{"compound": "amorphous Nd1O0.91N0.39 on SiGe", "method": "ML-r²SCAN with hybrid band edges", "remark": "a learned potential made the glass; this method failed a lab check; 4f levels left out", "conduction band offset E_c(Nd₁O₀.₉₁N₀.₃₉) − E_c(SiGe) [eV]": 0.98}
{"compound": "a-Zr₀.₉Dy₀.₁O₁.₁₉N₀.₅₁/GaN", "method": "ML-r²SCAN with hybrid band edges", "remark": "a learned potential made the glass; this method failed a lab check; 4f levels left out", "conduction band offset E_c(Zr₀.₉Dy₀.₁O₁.₁₉N₀.₅₁) − E_c(GaN) [eV]": 0.67}
{"compound": "a-Si₀.₇La₀.₃O₁.₁₃N₀.₄₈/monolayer MoSe₂", "method": "ML-r²SCAN with hybrid band edges", "remark": "a learned potential made the glass; this method failed a lab check", "conduction band offset E_c(Si₀.₇La₀.₃O₁.₁₃N₀.₄₈) − E_c(MoSe₂) [eV]": 2.38}
{"compound": "a-Al₀.₈La₀.₂S₁.₅/Si", "method": "ML-r²SCAN with hybrid band edges", "remark": "a learned potential made the glass; this method failed a lab check", "conduction band offset E_c(Al₀.₈La₀.₂S₁.₅) − E_c(Si) [eV]": 1.52}
{"compound": "a-AlGaO₃/InGaP₂", "method": "ML-r²SCAN with hybrid band edges", "remark": "a learned potential made the glass; this method failed a lab check", "conduction band offset E_c(AlGaO₃) − E_c(InGaP₂) [eV]": 0.88}
{"compound": "amorphous BaSiO3 on 4H-SiC", "method": "ML-r²SCAN with hybrid band edges", "remark": "a learned potential made the glass; this method failed a lab check", "conduction band offset E_c(BaSiO₃) − E_c(4H-SiC) [eV]": 1.41}
{"compound": "a-AlTaO₄/monolayer WS₂", "method": "ML-r²SCAN with hybrid band edges", "remark": "a learned potential made the glass; this method failed a lab check", "conduction band offset E_c(AlTaO₄) − E_c(WS₂) [eV]": 1.15}
{"compound": "a-Ga₀.₇Zn₀.₃O₁.₃₅/monolayer MoTe₂", "method": "ML-r²SCAN with hybrid band edges", "remark": "a learned potential made the glass; this method failed a lab check", "conduction band offset E_c(Ga₀.₇Zn₀.₃O₁.₃₅) − E_c(MoTe₂) [eV]": -0.22}
{"compound": "a-Y₀.₉Nb₀.₁O₁.₆/monolayer MoSe₂", "method": "ML-r²SCAN with hybrid band edges", "remark": "a learned potential made the glass; this method failed a lab check", "conduction band offset E_c(Y₀.₉Nb₀.₁O₁.₆) − E_c(MoSe₂) [eV]": 2.82}
{"compound": "a-Nb₀.₈Hf₀.₂O₂.₄/4H-SiC", "method": "ML-r²SCAN with hybrid band edges", "remark": "a learned potential made the glass; this method failed a lab check", "conduction band offset E_c(Nb₀.₈Hf₀.₂O₂.₄) − E_c(4H-SiC) [eV]": -0.13}
{"compound": "a-Sn₀.₉Zr₀.₁O₂/monolayer MoS₂", "method": "ML-r²SCAN with hybrid band edges", "remark": "a learned potential made the glass; this method failed a lab check", "conduction band offset E_c(Sn₀.₉Zr₀.₁O₂) − E_c(MoS₂) [eV]": -1.19}
{"compound": "amorphous Ge0.9Dy0.1O1.95 on InGaAs2", "method": "ML-r²SCAN with hybrid band edges", "remark": "a learned potential made the glass; this method failed a lab check; 4f levels left out", "conduction band offset E_c(Ge₀.₉Dy₀.₁O₁.₉₅) − E_c(InGaAs₂) [eV]": 1.66}